Estimated by a model fitted to DFT

| compound | theory | remark | work of separation [J/m²] |
|---|---|---|---|
| Pm-3m YbPd(111) on Fm-3m Co(100) | surrogate r2SCAN+rVV10 | - | 2.69 |
| P-3m1 CaI2(0001) on P6/mmm Li3N(10-10) | surrogate r2SCAN+rVV10 | - | 0.23 |
| cubic RhSi (100)/hexagonal Be (0001) interface | surrogate r2SCAN+rVV10 | - | 2.59 |
| CuPd(110) on ZnTiO3(0001) (ilmenite structure) | surrogate r2SCAN+rVV10 | this method failed a lab check: a work of adhesion's change between two substrates | 1.23 |
| tetragonal NbPd3 (001)/tetragonal SnO (001) interface | surrogate r2SCAN+rVV10 | this method failed a lab check: work of separation | 1.87 |
| hexagonal TaSi2 (0001)/rock-salt NaH (100) interface | surrogate r2SCAN+rVV10 | this method failed a lab check: work of separation | 1.26 |
| R-3c GaBO3(10-11) on P213 RuSi(100) | surrogate r2SCAN+rVV10 | - | 1.42 |
| tetragonal Hf2Si (101)/tetragonal CuGaSe2 (110) interface | surrogate r2SCAN+rVV10 | this method failed a lab check: work of separation | 1.89 |
| hexagonal Ru (10-10)/cubic HfN (100) interface | surrogate r2SCAN+rVV10 | - | 3.87 |
| trigonal ZrTe2 (0001)/α-Ti3SiC2 (0001) interface | surrogate r2SCAN+rVV10 | - | 2.15 |
| hexagonal Nb2AlC (0001)/orthorhombic ScGe (111) interface | surrogate r2SCAN+rVV10 | - | 3.64 |
| hexagonal SrPd5 (0001)/fcc Pb (111) interface | surrogate r2SCAN+rVV10 | - | 2.7 |